Estimates from a network trained on simulations (not simulated directly):

We ran ML-DFT (r2SCAN) on TiNi2Ga on AlGaSb2(001) and found that its energy per unit interface area is 0.8 J/m². We ran ML-DFT (r2SCAN) on HfZn2 on CdS(0001) and found that its energy per unit interface area is -0.5 J/m². We ran ML-DFT (r2SCAN) on the LaGe/GaN(0001) contact and found that its energy per unit interface area is 1.1 J/m². We ran ML-DFT (r2SCAN) on the PtSn$_2$/AlGaSb$_2$(001) contact and found that its energy per unit interface area is 0.5 J/m². We ran ML-DFT (r2SCAN) on the Y$_2$In/Si(110) contact and found that its energy per unit interface area is -0.3 J/m². We ran ML-DFT (r2SCAN) on the NbO/CdTe(001) contact and found that its energy per unit interface area is -0.4 J/m². We ran ML-DFT (r2SCAN) on the TiPt$_8$/β-Ga$_2$O$_3$(100) contact and found that its energy per unit interface area is 1.3 J/m². We ran ML-DFT (r2SCAN) on Ti3Ir on InAlAs2(110) and found that its energy per unit interface area is 0.3 J/m². We ran ML-DFT (r2SCAN) on the RhSn$_2$/InGaAs$_2$(110) contact and found that its energy per unit interface area is 0.8 J/m². We ran ML-DFT (r2SCAN) on the TiIr/AlSb(110) contact and found that its energy per unit interface area is 0.6 J/m². When the ZrPd$_3$/InAlAs$_2$(001) contact is calculated with ML-DFT (r2SCAN), the energy per unit interface area is 1.0 J/m². When ZrB12 on AlP(110) is calculated with ML-DFT (r2SCAN), the energy per unit interface area is 1.6 J/m². We ran ML-DFT (r2SCAN) on the PdIn/CdS(0001) contact and found that its energy per unit interface area is 0.6 J/m². When the NbSn$_2$/InP(110) contact is calculated with ML-DFT (r2SCAN), the energy per unit interface area is 0.8 J/m². We ran ML-DFT (r2SCAN) on the WIr$_3$/Si(001) contact and found that its energy per unit interface area is 0.1 J/m². We ran ML-DFT (r2SCAN) on ScSn2 on ZnO(000-1) and found that its energy per unit interface area is -3.3 J/m². We ran ML-DFT (r2SCAN) on the V$_5$Si$_3$/ZnO(10-10) contact and found that its energy per unit interface area is 1.5 J/m². When the IrO$_2$/Cd$_2$SeTe(001) contact is calculated with ML-DFT (r2SCAN), the energy per unit interface area is -0.1 J/m². We ran ML-DFT (r2SCAN) on the Ti$_5$Ge$_3$/4H-SiC(0001) contact and found that its energy per unit interface area is 2.0 J/m². We ran ML-DFT (r2SCAN) on the ErPt$_2$/Si(001) contact, with interfacial P and found that its energy per unit interface area is 0.1 J/m². When the CoSi$_2$/GaN(000-1) contact is calculated with ML-DFT (r2SCAN), the energy per unit interface area is 1.4 J/m². When the ScZn/ZnO(0001) contact is calculated with ML-DFT (r2SCAN), the energy per unit interface area is -3.9 J/m². When the BePd/AlN(10-10) contact is calculated with ML-DFT (r2SCAN), the energy per unit interface area is 1.9 J/m². We ran ML-DFT (r2SCAN) on the RuO$_2$/Si(111) contact, with interfacial Sc and found that its energy per unit interface area is -4.7 J/m². When the ZrCu$_5$/3C-SiC(001) contact is calculated with ML-DFT (r2SCAN), the energy per unit interface area is 1.5 J/m². When the BeCu/InAlP$_2$(110) contact is calculated with ML-DFT (r2SCAN), the energy per unit interface area is 1.2 J/m². When the Hf$_5$Ge$_3$/GaN(0001) contact is calculated with ML-DFT (r2SCAN), the energy per unit interface area is 0.6 J/m². When the RhGa/diamond(001) contact is calculated with ML-DFT (r2SCAN), the energy per unit interface area is 4.2 J/m². We ran ML-DFT (r2SCAN) on the ScPd$_3$/InGaAs$_2$(110) contact and found that its energy per unit interface area is 0.4 J/m². When CrP2 on ZnTe(110) is calculated with ML-DFT (r2SCAN), the energy per unit interface area is 1.4 J/m². When the PdTe$_2$/AlN(0001) contact is calculated with ML-DFT (r2SCAN), the energy per unit interface area is 1.9 J/m². When ScRu on 6H-SiC(0001) is calculated with ML-DFT (r2SCAN), the energy per unit interface area is 1.1 J/m².